Properties predicted by machine learning for known or invented materials.

Hg0.5625Mg0.4375S/In0.9375Al0.0625As on InP(110); ML-HSE06 with spin–orbit coupling (remark: this method failed a lab check); valence-band edge of Hg0.5625Mg0.4375S above that of In0.9375Al0.0625As: -1.31 eV
In0.75Al0.25As0.1875P0.8125/In0.125Ga0.875Sb heterostructure (substrate: InP(110)); ML-HSE06 with spin–orbit coupling (remark: this method failed a lab check); valence-band edge of In0.75Al0.25As0.1875P0.8125 above that of In0.125Ga0.875Sb: -1.37 eV